ML estimates for known or invented materials

ML-r2SCAN run on Si-Zr-Ti-O glass (cation ratio Si:Zr:Ti = 43:38:19) (remark: a learned potential made the glass) finished: static relative permittivity = 11.8
ML-r²SCAN+rVV10 with HSE06 band edges run on Au (110) on top of monoclinic AlTaO4 (110) (remark: this method failed a lab check) finished: Schottky barrier to the conduction band = 1.88 eV
ML-r²SCAN+U run on Sr2RuO4 in P21/c, at 300 K finished: isotopically pure κph = 2.40 W/(m K)
ML-r2SCAN run on Al host with O solute at T = 500 K finished: intergranular segregation free energy = -0.34 eV
ML-r2SCAN run on Sb2Au in I4/mmm finished: predicted bandgap = 0.00 eV
ML-r2SCAN run on ZnCu2GePd3C2 in I-42m, (110) face finished: E_ads(H) from r2SCAN = -0.36 eV
ML-PBEsol+SOC run on Ra4Sn in P4/nbm finished: ρ(300 K) = 83 micro-ohm cm
ML-r²SCAN+rVV10 with HSE06 band edges run on monolayer SnSe2 on a Cu (110) electrode (remark: this method failed a lab check) finished: Schottky barrier to the conduction band = 0.22 eV
ML-r2SCAN run on WPd6Pt in Amm2, (104) face finished: work function Φ = 5.06 eV
ML-r²SCAN, from the Fermi surface run on ThPaZnAgSb4 in Pma2 finished: ⟨ħω_p⟩ = 2.48 eV
ML-HSE06 run on Si in Fd-3m, Si vacancy (Va_{Si}) (remark: further charges may be stable) finished: acceptor ionization energy (0/-) = 0.70 eV
ML-HSE06 run on Ag2Ta4O11 in R-3c finished: electronic contribution to the dielectric constant = 5.01
ML-r²SCAN and HSE06 run on Ag(O2)F in C222_1 finished: εs = 7.6
an ML model of the study of adsorption in HSE06+D4 (starting from r²SCAN+rVV10's structures) run on ScAg2Bi in P4/mmm, (110) face finished: H* adsorption energy ΔE_ads (hybrid DFT, HSE06+D4) = -0.30 eV
ML-r²SCAN+rVV10 run on TaON glass (33 at.% Ta, 36.2 at.% O and 30.8 at.% N) (remark: a learned potential made the glass) finished: mass density (ρ) = 8.91 g/cm3
ML-r²SCAN+rVV10 run on Mg2GaSbN4 in Pmn2_1 finished: electron effective mass m* = 0.220 m₀